| formula | theory | remark | unrelaxed work of separation [J/m2] |
|---|---|---|---|
| crystalline Ti₃AlC₄ electrode on a-HfSiO₄, with 7 O/nm² at the interface | ML-r2SCAN meta-GGA | a learned potential made the glass | 2.02 |
| RuZr electrode on a-HfO₂ | ML-r2SCAN meta-GGA | a learned potential made the glass | 3.27 |
| Ti₃Nb electrode on a-HfSiO₄ | ML-r2SCAN meta-GGA | a learned potential made the glass | 3.11 |
| Ta₃Ca electrode on a-ZrO₂, with 2 O/nm² at the interface | ML-r2SCAN meta-GGA | a learned potential made the glass | 3.36 |
| Ta₃Au electrode on a-SiO₂ | ML-r2SCAN meta-GGA | a learned potential made the glass | 1.24 |
| AgRu electrode on a-HfO₂ | ML-r2SCAN meta-GGA | a learned potential made the glass | 0.61 |
| Y₃Re electrode on a-HfO₂ | ML-r2SCAN meta-GGA | a learned potential made the glass | 3.46 |
| Mo3Pd on amorphous ZrO2 | ML-r2SCAN meta-GGA | a learned potential made the glass | 2.38 |
| crystalline Mo₃VC₄ electrode on a-SiO₂ | ML-r2SCAN meta-GGA | a learned potential made the glass | 0.44 |
| HfCd electrode on a-HfO₂ | ML-r2SCAN meta-GGA | a learned potential made the glass | 1.94 |
| Tl3Ni on amorphous HfSiO4 | ML-r2SCAN meta-GGA | a learned potential made the glass | 0.25 |
| largely disordered Be3Ni on amorphous HfSiO4 with 4.5 O/nm² between them | ML-r2SCAN meta-GGA | a learned potential made the glass | 2.53 |